Estimates, from a fitted model

ML-estimated Debye temperature [K]
Cu(FeSe)2 = 235
Ca2FeSi3 = 435
GdRh4Au = 270
CrGeSe3 = 233
Ga2Co3Sn = 394
ErCd5 = 218
DyBi0.95As0.05 = 190
Ni6Cr6C = 481
NbCrGe = 428
IrO(AsO4) = 330